Formula & Symmetry & Case & Functional & Remark & Result \\
\hline
Y$_4$Sb$_2$PSe & No. 10 & - & ML-r2SCAN+rVV10 & - & plasma energy 3.65 eV \\
amorphous Hf$_{0.74}$Sc$_{0.26}$O$_{1.578}$N$_{0.195}$ & - & - & ML-r2SCAN+rVV10 & a learned potential made the glass & formation energy relative to the pure elements -3.52 eV per atom \\
MgZrIrIn & No. 216 & - & ML-DFT-HSE06 & - & electronic dielectric constant 18.2 \\
MnZr$_4$ & No. 65 & - & ML-r2SCAN, quasi-harmonic to first order & - & mean linear thermal expansion coefficient at 300 K from r2SCAN 8.4 10⁻⁶/K \\
Si$_3$Ge with an a-Ti$_{0.7}$Y$_{0.3}$O$_{1.85}$ overlayer & - & - & ML-r2SCAN with hybrid band edges & a learned potential made the glass; this method failed a lab check & conduction band offset E$_c$(insulator) − E$_c$(semiconductor) 0.65 eV \\
Hf3Ta3Bi2 & R32 & (10-14) surface & ML-DFT-r2SCAN & - & work function Φ 3.63 eV \\
KNbO3/BaSnO3 on SrHf0.5Ti0.5O3(001) & - & - & an ML model of a dielectric-dependent hybrid + spin-orbit coupling & this method failed a lab check & conduction band offset E$_c$(second layer) − E$_c$(first layer) 0.09 eV \\
Mn$_6$SnO$_8$ & No. 162 & calculated at 300 K & ML-DFT-r2SCAN & - & k$_L$ (no isotope scattering) 4.7 W/mK \\
Ti$_8$NiGe$_3$(100) & No. 198 & - & ML-RPBE & - & O adsorption energy (RPBE) -3.15 eV \\
RbB$_7$O$_{10}$(OH)$_2$ & No. 15 & - & ML-DFT-r2SCAN & - & m$_h$* 13.5 m_e \\
amorphous Si$_{64}$Sb$_{14}$Te$_{13}$Se$_9$ & - & - & ML-r2SCAN+D3 & a learned potential made the glass & energy of formation (E$_{form}$) -0.08 eV per atom \\
K$_5$AuO$_2$Br$_2$(110) & No. 55 & - & ML-r2SCAN+rVV10 & - & surface energy 0.41 J/m² \\
SmMgSi & P63/mmc & - & ML-DFT-r2SCAN & - & plasma energy 3.30 eV \\
NdGeBi & Cmcm & (111) surface & ML-DFT-r2SCAN & - & work function Φ 3.80 eV \\
Ca$_2$Ga$_2$Sn$_2$O & No. 139 & - & ML-DFT-r2SCAN & - & bulk elastic modulus 56 GPa \\
LiInMo$_3$O$_8$(10$\bar{1}$0) & No. 186 & - & ML-r2SCAN+U & - & ionisation energy 4.98 eV \\
Cu$_8$Ge$_8$O$_7$N$_8$S & No. 8 & - & ML-DFT-r2SCAN & - & m$_h$* 3.21 m_e \\
NaLiBe$_3$O$_4$ & No. 12 & - & ML-DFT-r2SCAN & - & electronic dielectric constant 2.68 \\
RbNaV2O6 & Imm2 & (010) surface & ML-DFT-r2SCAN & - & ionisation energy 6.19 eV \\
NaSnGeTe$_2$ & No. 89 & - & ML-DFT-HSE06 & - & estimated E$_{gap}$ 0.49 eV \\
P4/mmm Sr2Nb5O9(001) on Pm-3m Pd3Sn(100) & - & - & ML-r2SCAN+rVV10 & this method failed a lab check & separation work 2.04 J/m² \\
Th$_3$VGa$_{18}$Te$_{25}$ & No. 12 & - & ML-DFT-r2SCAN & - & shear modulus μ 16.2 GPa \\
Ba3MgPbMoO9 & F-43m & - & ML-DFT-r2SCAN & - & static dielectric constant κ 29.6 \\
largely disordered Ba3Ir on amorphous Al2O3 & - & - & ML-DFT-r2SCAN & a learned potential made the glass & rigid work of separation 2.50 J/m² \\